| compound | functional | remark | zero-frequency dielectric constant |
|---|---|---|---|
| glassy Hf₁₉.₉Al₉.₄Zr₅.₆O₆₅.₁ | ML-DFT-r2SCAN | a learned potential made the glass | 17.4 |